compound	space group	method	predicted Eg^dir (with SOC) [eV]
Rb2LaLuTe4	P2/m	ML-r²SCAN+rVV10	1.7
Sn3Cu3N4	I-43d	ML-HSE06	0.6
KHgPO4	I-4	ML-r2SCAN	3.0
TlBiCdBr6	P-31c	ML-HSE06	2.6
NbTiGe2O6	Cmcm	ML-r2SCAN	0.9
monoclinic Ag6Cl17Mg3Rb5	C2/m	ML-r²SCAN+rVV10	3.0
triclinic C14H15FN2O2S	P-1	ML-r²SCAN+rVV10	3.0
orthorhombic BaGe2S6Sn	C2221	ML-r²SCAN+rVV10	2.1
orthorhombic Ga2O4Pb	Ama2	ML-HSE06	4.6
In3S3Br2Cl	P21/c	ML-HSE06	3.0
GaSb3O9	C2/c	ML-GW (G0W0 from r²SCAN)	3.3
monoclinic InO6Ra2Ta	C2/m	ML-r2SCAN	4.5
monoclinic C8H4N4O2Pb	P21	ML-HSE06	3.7
monoclinic Ba3Pu4S12Sr	Cc	ML-HSE06	1.5
orthorhombic Cl5KTl4	Immm	ML-r²SCAN+rVV10	2.7
monoclinic Ca2MoS5	P21/c	ML-HSE06	1.5